Surrogate-model predictions

formula & theory & work of separation [J m-2] \\
\hline
P6$_3$/mcm Zr$_5$Si$_3$(0001)/C2/m Ni$_3$Sn$_4$(20$\bar{1}$) interface & ML-predicted r2SCAN+rVV10 & 3 \\
P4/mbm Hf$_3$Ge$_2$(100)/P$\bar{6}$m2 MoC(10$\bar{1}$0) interface & ML-predicted r2SCAN+rVV10 & 3.9 \\
P6/mmm AlB$_2$(10$\bar{1}$2)/P6$_3$/mmc Pm(0001) interface & ML-predicted r2SCAN+rVV10 & 3.2 \\
Fm$\bar{3}$m La(111)/P2$_1$3 PtAl(110) interface & ML-predicted r2SCAN+rVV10 & 3.2 \\